Surrogate-model predictions

{"formula": "bixbyite In2O3", "sg": "Ia-3", "case": "Fe on In's site next to W on In's site", "xc": "estimated hybrid DFT (HSE06)", "remark": "shallow levels aren't counted", "transition level above valence band (+3/+2) [eV]": 1.25}
{"formula": "zinc-blende boron nitride", "case": "complex of a Ge atom occupying a B lattice site and vanadium at an interstitial site", "xc": "ML-predicted hybrid DFT (HSE06)", "remark": "shallow levels aren't counted", "transition level above valence band (0/-1) [eV]": 5.61}
{"formula": "2H-aluminum nitride", "case": "nearest-neighbor V_Al–V_Al pair", "xc": "estimated hybrid DFT (HSE06)", "remark": "shallow levels aren't counted", "transition level above valence band (+1/0) [eV]": 1}
{"formula": "α-quartz silicon dioxide", "sg": "P3_221", "case": "nearest-neighbor Ag_Si–N_O pair", "xc": "ML-hybrid DFT (HSE06)", "remark": "shallow levels aren't counted", "transition level above valence band (+1/0) [eV]": 2}
{"formula": "ferroelectric orthorhombic hafnia", "case": "nearest-neighbor Lu_Hf–Nb_Hf pair", "xc": "ML-estimated hybrid DFT (HSE06)", "remark": "shallow levels aren't counted", "transition level above valence band (0/-1) [eV]": 4}
{"formula": "alpha-beryllia", "case": "nearest-neighbor Nb_Be–Cu_i pair", "xc": "ML-estimated hybrid DFT (HSE06)", "remark": "shallow levels aren't counted", "transition level above valence band (+2/+1) [eV]": 5.48}
{"formula": "2H-tungsten diselenide", "case": "nearest-neighbor Cd_W–H_i pair", "xc": "ML-estimated hybrid DFT (HSE06)", "remark": "shallow levels aren't counted", "transition level above valence band (0/-1) [eV]": 0.27}
{"formula": "3C-silicon carbide", "case": "nearest-neighbor As_Si–Be_i pair", "xc": "ML-estimated hybrid DFT (HSE06)", "remark": "shallow levels aren't counted", "transition level above valence band (+3/+1) [eV]": 1.42}
{"formula": "θ-aluminum oxide", "sg": "C2/m", "case": "nearest-neighbor In_Al–H_i pair", "xc": "ML-estimated hybrid DFT (HSE06)", "remark": "shallow levels aren't counted", "transition level above valence band (+1/-1) [eV]": 4.21}
{"formula": "beta-Ga2O3", "sg": "C2/m", "case": "La on Ga's site next to Zn on Ga's site", "xc": "ML-estimated hybrid DFT (HSE06)", "remark": "shallow levels aren't counted", "transition level above valence band (0/-1) [eV]": 1.19}
{"formula": "2H-molybdenum disulphide", "case": "nearest-neighbor Ca_Mo–Fe_Mo pair", "xc": "ML-predicted hybrid DFT (HSE06)", "remark": "shallow levels aren't counted", "transition level above valence band (-1/-2) [eV]": 0.7}
{"formula": "rutile stannic oxide", "case": "nearest-neighbor C_O–Zn_Sn pair", "xc": "ML-estimated hybrid DFT (HSE06)", "remark": "shallow levels aren't counted", "transition level above valence band (+4/+2) [eV]": 1.4}